Estimates, from a fitted model

Columns: ML-estimated elastic constant C11 [GPa]; ML-estimated energy of formation [eV/atom]
lanthanum monoxide: 272 -3.13
Lu1 Si2 Sn1: 127 -0.41
Ge3 Yb1: 131 -0.45
Pm-3m Al1.1Pt2.9: 338 -0.74
TiC0.912S0.048: 489 -0.99
BaSe0.04Te0.96: 76 -2.04
C0.25Ir0.75: 557 -0.01
hexagonal Cl3 Ni1 Tl1 (P63/mmc): 43.9 -1.09
Ni0.972Au0.028: 258 -0.01
Y0.9Ho0.1Zn: 99 -0.44
Nb2 Pd2 Ta1: 279 -0.29
CoCrNb: 311 -0.10
Hg3XeF8: 64 -1.33
Ca0.12Pr0.297Mn2.43Al1.683Fe0.47Si3O12: 300 -2.95
cubic Cd2 Si1 (Fm-3m): 107 0.03
Ca3 F14 Fe2 K4: 111 -3.35